ML estimates for possibly hypothetical materials (not calculations):

ML-HSE06 gives TlVO(CO3) in Pca2_1 a magnetization of 0.014 T.

ML-r²SCAN+rVV10 with HSE06 band edges predicts that antisite Cu on the Zn sublattice in AgCuZnSiSe4 in I-4 (under the most favorable growth conditions for the defect) (remark: further charges may be stable) has a formation energy E_f of the defect with charge -1 for a Fermi level at the top of the valence band of 0.73 eV.

ML-r²SCAN+U gives ZnCoSi2O6 in C2/c a mass-specific isochoric heat capacity at 298 K of 0.608 kJ/(kg K).

ML-r2SCAN gives SrVO2(NbO4) in P21/c a pressure coefficient of the band gap dE_g/dP of 4 meV/GPa.

ML-r²SCAN+rVV10 gives MgO2 in Pnnm a magnetic moment of 0.000 μB per atom.

ML-r²SCAN+U shifted to the HSE06 gap gives MgS3Se9 in Cc an α_direct at λ = 589 nm of 2.5 per μm.

ML-r2SCAN predicts that MgInPtAu in P-3m1 has a L* (CIELAB colour) of 81.5.

ML-r2SCAN predicts that La2AgGaO5 in Cmc2_1 has an average LO phonon energy of 52.4 meV.

ML-r2SCAN predicts that Ba2CuSi2Bi2Sb2Au in P2_1/m has a cohesive energy per atom with spin-orbit coupling (SOC) of 3.42 eV/atom.

ML-r2SCAN predicts that Ta2Ti3Ga2CoMo2 in P-4m2 has a Fermi velocity v_F (rms) of 2.33 ×10⁵ m/s.

ML-r²SCAN shifted to the HSE06 gap predicts that ZnGeTeO6 in P-31c has a Δn (long-wavelength limit) of 0.072.

ML-r²SCAN+rVV10 gives the Zr-terminated orthorhombic perovskite-type CaZrO3(010)–Ag(001) interface (remark: this method failed a lab check) a contact angle of 105 degrees.